Estimates, from a fitted model

Columns: ML-estimated elastic constant C11 [GPa]; ML-estimated melting temperature [K]; ML-estimated mean atomic volume [Å^3]
IrFe3: 227, 1775, 12.9
K2NaBiH6: 32.5, 620, 17.6
CeNi4Co: 209, 1492, 13.6
Tl3In3SnS7: 58, 959, 25
Mo3Sb2.8Te4.2 (#229): 130, 1444, 24
Pd0.88Pt0.12: 252, 1775, 14.8
Ge3As4 (#176): 72, 907, 23
Li6CdCl8: 40.6, 806, 19.0